These calculated values have been blurred a little, so none is exact.

At the approximate r²SCAN level, the energy for Ga-site substitution in the second In0.5Ga0.5As atomic layer with respect to the main interfacial site for Si substituting for Al, Ga or In at the In0.5Al0.5As/In0.5Ga0.5As(001) interface (1.44×10¹⁴/cm²) is 0.20 eV.
Based on approximate r²SCAN, the E_rel (Ga site, GaAs interior, main interface site = 0) for tin sitting on gallium or indium sites where the In0.25Ga0.75As layer meets the underlying GaAs(001) (1.56×10¹⁴/cm²) is estimated at 0.05 eV.
The entry for In in place of Ge or Si at the interface of Si0.75Ge0.25 on Si(110) (1.19×10¹⁴ per cm²) (remark: the alloy is an ordered stand-in) records the approximate r²SCAN ΔE vs. main interface site (Si site, atomic layer 5 of Si) as 0.14 eV.
Our approximate HSE estimate of the E(Ga site, GaAs atomic layer 3) − E(main interface site) for Si in place of Al or Ga at the interface of Al0.25Ga0.75As on GaAs(001) (1.56×10¹⁴ per cm²) is about 0.01 eV.
This section concerns B replacing Ge or Si at the interface between Ge and the Si(110) substrate (1.59×10¹⁴/cm²), whose energy change on moving the impurity from the main interface site to a substitutional site in the silicon interior in approximate r²SCAN is 0.43 eV.
For In in place of Ge or Si at the interface of Si0.75Ge0.25 on Si(001) (1.69×10¹⁴ per cm²) (remark: the alloy is an ordered stand-in), approximate r²SCAN gives the energy for Ge-site substitution in the second Si0.75Ge0.25 atomic layer with respect to the main interfacial site as about 0.05 eV.
Based on approximate HSE, the energy difference, interstitial in the Si interior minus principal interface site for Li_i at the Si/Si0.75Ge0.25(001) heterointerface (1.66×10¹⁴/cm²) (remark: the alloy is an ordered stand-in) is estimated at 0.01 eV.
Q: What is the approximate r²SCAN substitutional impurity energy in the second atomic plane of germanium, referenced to the principal interface site for substitutional N on the Ge site at the GaAs/Ge(110) interface (1.46×10¹⁴/cm²)? A: about 0.3 eV.
Checked the approximate r²SCAN relative energy when substituting for Si in the first Si atomic layer (main interface site = 0) for Zn in place of Si at the interface of GaP on Si(001) (1.69×10¹⁴ per cm²) and got about 0.02 eV.
